triclinic B₄H₉N₄Bi (P-1, triclinic) by ML-r²SCAN + spin-orbit coupling -> conduction spin splitting coefficient α 0.000 eV Å
monoclinic SrNiGe₂O₆ (C2/c, monoclinic), 300 K by ML-r²SCAN+U -> heat capacity weighted anharmonic linewidth percent of frequency 1.7
monoclinic Cu₂CdGeTe₂S₂ (C2, monoclinic), substitutional Y impurity at the Cu site, defect formation energy minimized over growth conditions by ML-r²SCAN with HSE06 band edges (remark: further charges may be stable) -> formation energy with Fermi level at valence band top (charge 0) 3.2 eV
tetragonal Sr₂Ni₃MgGe₄ (P-4m2, tetragonal) by ML-DFT (r2SCAN) -> lowest plasma frequency 3.4 eV
rhombohedral Ag₃Sb₃ZrS₈ (R-3m, rhombohedral) by ML-DFT (r2SCAN) -> r2SCAN gap without the coupling 0.6 eV
rhombohedral Li₄ZnU₃N₈ (R-3m, rhombohedral) by ML-DFT (r2SCAN) -> hole mass (along c) 2.9 m_e
Na2BaSiO4 (P21/m) by ML-r²SCAN + spin-orbit coupling -> conduction spin splitting 0 meV
tetragonal Sc₄Mn₅Al (P4/mmm, tetragonal) by ML-DFT (r2SCAN) -> resistivity times mean free path along worst axis 57 ×10⁻¹⁶ Ω m²